Surrogate-model predictions for real and hypothetical materials.

We ran ML-r2SCAN+rVV10 on Mo(110) on KBr(110) (rock salt structure) (remark: this method failed a lab check) and found that its work of separation W_sep is 0.58 J m⁻². When the junction between β-Al0.75In0.5Ga0.75O3 and β-Ga2O3, pseudomorphic on β-Al0.5In0.5GaO3(001) is calculated with an ML model of a dielectric-dependent hybrid + SOC (remark: this method failed a lab check), the barrier height for holes going from β-Al0.75In0.5Ga0.75O3 to β-Ga2O3 is 0.00 eV.